# A fitted model's guesses

According to ML-DFT (r2SCAN), CoIr<sub>5</sub>Ga<sub>4</sub> (space group P4/mmm) has a plasma frequency of 4.1 eV.
According to ML-DFT (r2SCAN), Pd3Bi2 (space group P-6m2) has a plasma frequency of 4.9 eV.
At the ML-DFT (r2SCAN) level, Y<sub>2</sub>Be<sub>2</sub>Al<sub>7</sub>Rh<sub>3</sub> (space group P3m1) shows a plasma frequency of 3.8 eV.
According to ML-DFT (r2SCAN), La<sub>3</sub>Pd<sub>4</sub>Zn<sub>4</sub> (space group Immm) has a plasma frequency of 3.7 eV.
According to ML-DFT (r2SCAN), Sc<sub>2</sub>PtSi<sub>3</sub> (space group Fmmm) has a plasma frequency of 3.3 eV.
At the ML-DFT (r2SCAN) level, BaCu<sub>2</sub>Al<sub>6</sub> (space group P4/mmm) shows a plasma frequency of 5.7 eV.
According to ML-DFT (r2SCAN), Ti16In7Re8Ge (space group P2/m) has a plasma frequency of 2.0 eV.
According to ML-DFT (r2SCAN), SrCu3Si (space group P4/nmm) has a plasma frequency of 5.0 eV.
According to ML-r2SCAN+rVV10, from the Fermi surface, Nb2Ga2BiS7 (space group R3m) has a mean plasma frequency of 1.8 eV.
At the ML-DFT (r2SCAN) level, Sc<sub>4</sub>Ni<sub>4</sub>Te (space group P6<sub>3</sub>) shows a plasma frequency of 2.2 eV.
According to ML-r2SCAN+rVV10, from the Fermi surface, YCoGe<sub>2</sub> (space group Cmcm) has a mean plasma frequency of 4.5 eV.
According to ML-DFT (r2SCAN), LaAl3Si (space group I4mm) has a plasma frequency of 5.0 eV.
At the ML-DFT (r2SCAN) level, Ca<sub>2</sub>Pd<sub>2</sub>Ag (space group Immm) shows a plasma frequency of 4.8 eV.
According to ML-DFT (r2SCAN), TiNiPtAl (space group F-43m) has a plasma frequency of 3.9 eV.
According to ML-DFT (r2SCAN), Ba<sub>10</sub>Sm<sub>2</sub>Gd<sub>3</sub>Zn<sub>10</sub>Cu<sub>3</sub>Ag<sub>2</sub> (space group Pmm2) has a plasma frequency of 2.1 eV.
At the ML-DFT (r2SCAN) level, Mn<sub>2</sub>SbTe (space group P-6m2) shows a plasma frequency of 2.6 eV.